# Values estimated by a neural network for known or invented materials (not first-principles results)

With ML-DFT-r2SCAN, we obtain for a LuHf gate electrode on a-Al2O3 (remark: a learned potential made the glass; this method failed a lab check) an effective work function of 3.44 eV.
With ML-DFT-r2SCAN, we obtain for Mn3V on amorphous ZrO2 (remark: a learned potential made the glass; this method failed a lab check) an effective work function of 4.13 eV.
With ML-DFT-r2SCAN, we obtain for largely disordered Hf3Ni on amorphous ZrO2 with 7 O/nm² between them (remark: a learned potential made the glass; this method failed a lab check) an effective work function of 3.55 eV.
Calculations on MoSi on amorphous HfSiO4 with ML-DFT-r2SCAN (remark: a learned potential made the glass; this method failed a lab check) yield an effective work function of 4.39 eV.
Calculations on a CuW gate electrode on a-ZrO2 with ML-DFT-r2SCAN (remark: a learned potential made the glass; this method failed a lab check) yield an effective work function of 4.02 eV.
Calculations on a Cd3Os gate electrode on a-HfO2 with ML-DFT-r2SCAN (remark: a learned potential made the glass; this method failed a lab check) yield an effective work function of 3.79 eV.
Calculations on crystalline AuTc on amorphous Al2O3 with 7 O/nm² between them with ML-DFT-r2SCAN (remark: a learned potential made the glass; this method failed a lab check) yield an effective work function of 5.96 eV.
With ML-DFT-r2SCAN, we obtain for a Ti3Be gate electrode on a-HfO2 (remark: a learned potential made the glass; this method failed a lab check) an effective work function of 3.58 eV.
Calculations on a W3Ti gate electrode on a-ZrO2 with ML-DFT-r2SCAN (remark: a learned potential made the glass; this method failed a lab check) yield an effective work function of 3.91 eV.
Calculations on a ReY gate electrode on a-Al2O3, with 2 O/nm² at the interface with ML-DFT-r2SCAN (remark: a learned potential made the glass; this method failed a lab check) yield an effective work function of 3.28 eV.
With ML-DFT-r2SCAN, we obtain for a Sn3Cd gate electrode on a-Al2O3 (remark: a learned potential made the glass; this method failed a lab check) an effective work function of 4.16 eV.
With ML-DFT-r2SCAN, we obtain for a crystalline IrW gate electrode on a-ZrO2, with 7 O/nm² at the interface (remark: a learned potential made the glass; this method failed a lab check) an effective work function of 5.13 eV.
Calculations on a Zr3Cu gate electrode on a-Al2O3 with ML-DFT-r2SCAN (remark: a learned potential made the glass; this method failed a lab check) yield an effective work function of 3.72 eV.
With ML-DFT-r2SCAN, we obtain for IrNi on amorphous ZrO2 (remark: a learned potential made the glass; this method failed a lab check) an effective work function of 4.63 eV.
Calculations on a Mo3La gate electrode on a-ZrO2, with 2 O/nm² at the interface with ML-DFT-r2SCAN (remark: a learned potential made the glass; this method failed a lab check) yield an effective work function of 3.56 eV.
With ML-DFT-r2SCAN, we obtain for a Zn3Sb gate electrode on a-HfO2, with 2 O/nm² at the interface (remark: a learned potential made the glass; this method failed a lab check) an effective work function of 4.25 eV.
With ML-DFT-r2SCAN, we obtain for a crystalline Ti3LuNb4 gate electrode on a-ZrO2, with 7 O/nm² at the interface (remark: a learned potential made the glass; this method failed a lab check) an effective work function of 3.58 eV.
Calculations on Fe3Al on amorphous SiO2 with ML-DFT-r2SCAN (remark: a learned potential made the glass; this method failed a lab check) yield an effective work function of 4.10 eV.
With ML-DFT-r2SCAN, we obtain for crystalline Ti3HfC4 on amorphous ZrO2 with 4.5 O/nm² between them (remark: a learned potential made the glass; this method failed a lab check) an effective work function of 3.55 eV.
With ML-DFT-r2SCAN, we obtain for a largely disordered Zr3Ca gate electrode on a-HfSiO4 (remark: a learned potential made the glass; this method failed a lab check) an effective work function of 3.67 eV.
With ML-DFT-r2SCAN, we obtain for RhZr on amorphous HfSiO4 (remark: a learned potential made the glass; this method failed a lab check) an effective work function of 4.01 eV.
Calculations on an YOs gate electrode on a-HfSiO4 with ML-DFT-r2SCAN (remark: a learned potential made the glass; this method failed a lab check) yield an effective work function of 3.72 eV.
With ML-DFT-r2SCAN, we obtain for a NbPd gate electrode on a-ZrO2, with 4.5 O/nm² at the interface (remark: a learned potential made the glass; this method failed a lab check) an effective work function of 4.19 eV.
With ML-DFT-r2SCAN, we obtain for a MnPt gate electrode on a-ZrO2, with 7 O/nm² at the interface (remark: a learned potential made the glass; this method failed a lab check) an effective work function of 5.34 eV.
Calculations on a crystalline WTaN2 gate electrode on a-Al2O3 with ML-DFT-r2SCAN (remark: a learned potential made the glass; this method failed a lab check) yield an effective work function of 4.84 eV.
With ML-DFT-r2SCAN, we obtain for a largely disordered Ga3Sc gate electrode on a-ZrO2 (remark: a learned potential made the glass; this method failed a lab check) an effective work function of 3.72 eV.
With ML-DFT-r2SCAN, we obtain for a Mo3Pt gate electrode on a-HfSiO4, with 2 O/nm² at the interface (remark: a learned potential made the glass; this method failed a lab check) an effective work function of 4.56 eV.
With ML-DFT-r2SCAN, we obtain for a CoZn gate electrode on a-HfSiO4, with 7 O/nm² at the interface (remark: a learned potential made the glass; this method failed a lab check) an effective work function of 4.92 eV.
With ML-DFT-r2SCAN, we obtain for crystalline NbTaC2 on amorphous ZrO2 with 2 O/nm² between them (remark: a learned potential made the glass; this method failed a lab check) an effective work function of 4.58 eV.
With ML-DFT-r2SCAN, we obtain for a crystalline W3MoN4 gate electrode on a-Al2O3, with 2 O/nm² at the interface (remark: a learned potential made the glass; this method failed a lab check) an effective work function of 4.91 eV.
Calculations on an AlSi3 gate electrode on a-ZrO2 with ML-DFT-r2SCAN (remark: a learned potential made the glass; this method failed a lab check) yield an effective work function of 3.67 eV.
Calculations on FeMo on amorphous ZrO2 with 7 O/nm² between them with ML-DFT-r2SCAN (remark: a learned potential made the glass; this method failed a lab check) yield an effective work function of 4.60 eV.